formula & symmetry & functional & ω$_p$ [eV] \\
\hline
HfTa$_2$Ni & P4/mmm & ML-DFT (r2SCAN) & 4.84 \\
Ag$_6$Mg$_5$Ga & Immm & ML-DFT (r2SCAN) & 7.22 \\
LaIrCd$_2$ & P4/mmm & ML-DFT (r2SCAN) & 4.57 \\
CaBiSb$_3$ & Pbcm & ML-r²SCAN+rVV10 & 3.12 \\
Ca$_2$Nb$_5$Mg$_5$ & Pmmm & ML-DFT (r2SCAN) & 3.23 \\
Sc$_2$Mn$_3$VFe & Fm$\bar{3}$m & ML-DFT (r2SCAN) & 2.64 \\
V$_3$MnRu$_4$ & Pmmm & ML-DFT (r2SCAN) & 3.92 \\
ZnPd$_4$MgAs & P4/mmm & ML-DFT (r2SCAN) & 4.98 \\